README: all listed values are machine-learned estimates of what the stated method would give and should not be cited as calculations or measurements. Some random noise has been added.

When an interface holding F at an areal density of 6.8 nm^-2 between Rh(001) and ZrO2(100) (polar orthorhombic hafnia structure) (remark: this method failed a lab check: a work of adhesion's change between two substrates) is treated with ML-predicted r2SCAN+rVV10, the relaxed work of separation (cost per unit area of detaching the film, with the impurity on the more favourable face) is 2.4 J/m².
Note on the Ca(001)/ScB2(10-11) (aluminium diboride structure) boundary decorated with 4.0e14 Cl atoms per square centimetre (remark: not checked against measurements): interfacial work of separation (both surfaces relaxed, impurity retained by the one that binds it more strongly) with ML-predicted r²SCAN is about 1.7 J/m².
For an interface holding 9.2e14 atoms/cm² of Cl between Ag(111) and MgAl2O4(001) (spinel structure) (remark: not checked against measurements), the ML-predicted r²SCAN work of separation (relaxed separated slabs minus the joined interface, per unit area, with the impurity on its preferred side) is 0.3 J/m².
Next is Sb(0001) on ZrO2-terminated BaZrO3(001) (cubic perovskite structure) with a sheet density of 6.5e14 Cl atoms per cm² where the two meet (remark: this method failed a lab check: a work of adhesion's change between two substrates), where ML-predicted r2SCAN+rVV10 puts the relaxed interfacial work of separation at about 0.3 J/m².
With exchange and correlation described by ML-predicted r2SCAN+rVV10, the work of adhesion (energy per area to part the interface into relaxed surfaces, leaving the impurity where the energy is lower) for a layer of Rh(111) on a substrate of TiO2(110) (rutile structure) with a sheet density of 3.9e14 S atoms per cm² sandwiched between them (remark: this method failed a lab check: a work of adhesion's change between two substrates) is about 0.3 J/m².
Based on ML-predicted r2SCAN+rVV10, the relaxed adhesion energy (work per area to split the interface, minimized over which surface keeps the impurity) for the Sn(100)/B-terminated ZrB2(0001) (aluminium diboride structure) boundary decorated with 6.2 Si atoms per square nanometre (remark: this method has passed no lab check, and failed one on pairs that react) is estimated at 1.4 J/m².
For the interface between Al(111) and SrF2(110) (fluorite structure) containing H at an areal density of 2.8 nm^-2 (remark: not checked against measurements), the interfacial work of separation at the ML-predicted r²SCAN level of theory is about 0.3 J/m².
With ML-predicted r2SCAN+rVV10, the work of adhesion (energy per area to part the interface into relaxed surfaces, leaving the impurity where the energy is lower) for the Ca(111)/Al-terminated Ti2AlC(0001) (211 MAX structure) interface after the addition of H at an areal density of 3.1 nm^-2 (remark: this method has passed no lab check, and failed one on pairs that react) is 1.84 J/m².
When the interface between Ag(001) and BaF2(111) (fluorite structure) containing 9.1e14 F atoms per square centimetre (remark: this method failed a lab check: a work of adhesion's change between two substrates) is treated with ML-predicted r2SCAN+rVV10, the work of separation after relaxation is 0.7 J/m².
Q: What is the ML-predicted r2SCAN+rVV10 relaxed work of separation (cost per unit area of detaching the film, with the impurity on the more favourable face) for RuAl(110) on W2C(101) (ζ-Fe2N structure) with O at a coverage of 0.57 ML where the two meet (remark: this method has passed no lab check, and failed one on pairs that react)? A: 2.1 J/m².
If you need the work of separation (relaxed separated slabs minus the joined interface, per unit area, with the impurity on its preferred side) for Mg(0001) in contact with B-terminated ScB2(11-21) (aluminium diboride structure) across an interface containing O impurities at 7.2e14 cm⁻² (remark: not checked against measurements), ML-predicted r²SCAN gives about 2.1 J/m².
The relaxed separation work (lower of the values for leaving the impurity on the film or on the substrate) that ML-predicted r²SCAN assigns to the interface between Ta(110) and ZrO2-terminated BaZrO3(001) (cubic perovskite structure) containing 2.8e14 atoms/cm² of C (remark: not checked against measurements) is 1.4 J/m².
The table lists the ML-predicted r2SCAN+rVV10 relaxed work of separation for Ir(001) deposited over 4.6e14 B atoms per square centimetre on RuB2(110) (ruthenium diboride structure) (remark: this method has passed no lab check, and failed one on pairs that react) as about 3.9 J/m².
The ML-predicted r²SCAN value of the separation energy per unit area (after relaxation, impurity kept on the side that minimizes the energy) for an overlayer of Sn(100) on ZrN(110) (rock salt structure) with B impurities at 7.3e14 cm⁻² at the buried interface (remark: not checked against measurements) is about 1.5 J/m².
System: an interface holding Cr at 5.0 atoms per nm² between Au(001) and LiTaO3(10-10) (lithium niobate structure) (remark: not checked against measurements); functional: ML-predicted r²SCAN; work of separation (relaxed, with the impurity staying on whichever surface gives the lower energy): 0.7 J/m².
In this work, the relaxed work of adhesion for the Pd(001)/MoC(10-10) (tungsten carbide structure) interface after the addition of 13.6 atoms/nm² of F (remark: not checked against measurements) at the ML-predicted r²SCAN level is about 0.27 J/m².
